| compound | space group | case | theory | remark | result |
|---|---|---|---|---|---|
| Ni₂La₂O₅ (001) surface | P1̄ | from the bulk band edges | ML-HSE06 hybrid DFT | - | ionisation energy 5.31 eV |
| Ca₂YRuO₆ | P2₁/c | - | ML-r2SCAN meta-GGA | - | modulus of rigidity 77 GPa |
| Tm₂ZrO₅ (100) surface | P2₁/c | - | ML-BEEF-vdW, on RPBE's structures | - | O adsorption energy (BEEF-vdW) 2.40 eV |
| lanthanum zirconium aluminum germanium oxide glass (Zr/(La+Zr+Al+Ge) = 0.29, Al/(La+Zr+Al+Ge) = 0.13, Ge/(La+Zr+Al+Ge) = 0.11) | - | - | ML-r2SCAN meta-GGA | a learned potential made the glass | total dielectric constant (electronic + ionic) 20.7 |
| RbRa₂BiSbClO₈ (010) surface | P1̄ | from the bulk band edges | ML-r2SCAN meta-GGA | - | ionisation energy 4.77 eV |
| Pd₃SiRh₂ (010) surface | Cmmm | - | ML-RPBE | - | energy of adsorption of OH (GGA-RPBE) 0.57 eV |
| CuAl₈W₇O₃₂ | C2 | - | ML-r²SCAN+U and HSE06 | - | high-frequency relative permittivity 4.91 |
| Fe₂V₃O₁₀H | Pc | - | ML-r2SCAN meta-GGA | - | estimated band gap Eg 1.01 eV |
| CuInHfSe3 | P21/m | - | ML-r2SCAN meta-GGA | - | high-frequency relative permittivity 10.7 |
| LuMg2N2 | P-3m1 | Mg and Lu on each other's sites, charge: 0 | ML-r2SCAN meta-GGA | - | formation energy of a close antisite pair 1.39 eV |
| bcc W(110)/cubic BeS(100) interface, coincidence cell 2 | - | - | ML-r²SCAN+rVV10 | this method failed a lab check | work of separation per unit area 2.08 J m⁻² |
| Rb₂SiO₃ | Cmcm | - | ML-GW (G₀W₀@r²SCAN) | - | estimated band gap Eg 6.96 eV |
| Hf4CuHg | P4/mmm | neutral Hg vacancy, Hg-rich | ML-r²SCAN+rVV10 | - | formation enthalpy 1.88 eV |
| Ag(111) on LaPO4(010) (monazite structure) | - | - | ML-r²SCAN+rVV10 | this method failed a lab check | interface separation energy 0.49 J m⁻² |
| KGd₂CuTe₄ | Cmcm | - | ML-r2SCAN meta-GGA | - | estimated band gap Eg 0.78 eV |
| VSi2 on c-BN(001) | - | - | ML-r2SCAN meta-GGA | - | energy per unit interface area 4.16 J m⁻² |